{"formula": "NiPdAu", "sg": "P-3", "xc": "ML-r²SCAN", "bulk modulus B [GPa]": 169}
{"formula": "CrMn2V", "sg": "P4/mmm", "xc": "ML-r²SCAN", "plasma energy [eV]": 4.55}
{"formula": "LaNi3 on GaP(001)", "xc": "ML-r²SCAN", "interface energy per unit area [J/m²]": -1.16}
{"formula": "Mg2Cu on 3C-SiC(110)", "xc": "ML-r²SCAN with HSE06 band edges", "remark": "this method failed a lab check", "electron barrier height [eV]": 0.73}
{"formula": "Pd with Te in solid solution (650 K)", "xc": "ML-r²SCAN", "ΔG_seg at grain boundaries [eV]": -0.52}
{"formula": "bilayer SiTa2Te4", "xc": "ML-r²SCAN+rVV10", "remark": "this method failed a lab check", "work of separation [J/m²]": 0.340}
{"formula": "Rh5Zn6", "sg": "Immm", "xc": "ML-r²SCAN", "bulk modulus B [GPa]": 176}
{"formula": "interface between AgCa and a-HfSiO4, with 2 interfacial O atoms per nm²", "xc": "ML-r²SCAN", "remark": "a learned potential made the glass", "work of separation W_sep without relaxation [J/m²]": 2.18}
{"formula": "In2PF", "sg": "P21/m", "xc": "ML-r²SCAN+rVV10", "CBM effective mass [mₑ]": 0.258}
{"formula": "junction between β-Ga0.5Al1.5O3 and β-AlGaO3 grown on β-Ga2O3(010)", "xc": "an ML model of a dielectric-dependent hybrid with spin–orbit coupling", "remark": "this method failed a lab check", "valence band offset ΔE_v (positive if lower in β-AlGaO3) [eV]": -0.12}
{"formula": "TiGe (001)", "sg": "Pnma", "xc": "ML-r²SCAN+rVV10", "work function φ [eV]": 4.14}
{"formula": "copper niobium sulfide (110) [P-43m]/Zr3GeO8(001) [I-42m]", "xc": "ML-r²SCAN+rVV10", "remark": "this method failed a lab check", "work of separation [J/m²]": 0.72}